Neural-network predictions for known or invented materials:

With ML-r2SCAN meta-GGA, we obtain for Sn and Si on each other's sites in ordered Si0.25Sn0.75O2 [Immm, #71] (charge: 0) an energy cost of swapping two nearby atoms of -0.34 eV.